Estimates from a network trained on simulations for possibly hypothetical materials (not simulated directly)

We ran ML-r²SCAN+U on CoCu$_7$W$_8$O$_{32}$ in #5 and found that its lead of parallel spins over the best other order is -3 meV per magnetic atom.
When Co2 Er1 Ge2 in I4/mmm is calculated with ML-r2SCAN meta-GGA, the absorption of a small sphere in water (400 to 700 nm) is 16.8 μm²/μm³.